formula, space group, system, theory, remark, result
SrS3O9, P2/c, -, ML-GW (G0W0@r2SCAN), -, estimated E_gap 7.12 eV
NbSe3, P21/m, -, ML-r2SCAN+D4, -, bulk elastic modulus 42.2 GPa
Sr6Ge2B, "P-62m, No. 189", -, ML-PBEsol, -, ρ(300 K) 132 μΩ·cm
amorphous Ga34Si5Se61, -, -, ML-r2SCAN with HSE06's shift, a learned potential made the glass; this method failed a lab check, estimated Tauc-plot optical bandgap 1.83 eV
Mg3CdNi12Te16, "I-4m2, No. 119", (116) surface plane, ML-r2SCAN, -, surface formation energy 0.45 J/m²
Mn2Pd6Pt2Se19, R-3m, -, ML-r2SCAN+rVV10, -, modulus of rigidity (G) 20.8 GPa
rhombohedral Ti5Al2C3(0001) grown on orthorhombic Sb2Se3(100), -, -, ML-r2SCAN+rVV10, this method failed a lab check, W_sep 3.33 J/m²
Bi2Te3 monolayer/TiN(110) interface, -, -, ML-r2SCAN+rVV10 with HSE06 band edges, this method failed a lab check, n-type Schottky barrier -0.88 eV